Estimates for ideal, clean interfaces

K(110) coating on fluorite-structured CdF2(111); estimated r2SCAN+rVV10 (remark: this method failed a lab check: a work of adhesion's change between two substrates); separation work 1.6 J/m^2
TbMg(111)/FePt(001); estimated r2SCAN+rVV10; ideal work of separation (W_sep) 3.6 J/m^2